Si$_{1-x}$Ge$_{x}$ (x = 0.5)/Ge$_{1-x}$Sn$_{x}$ (x = 0.0625) heterojunction, coherently strained to (001)-oriented Si$_{0.6875}$Ge$_{0.3125}$ by ML-HSE06 with spin–orbit coupling (remark: this method failed a lab check) → conduction band offset ΔE$_{c}$ (positive if lower in Si$_{0.5}$Ge$_{0.5}$) 0.15 eV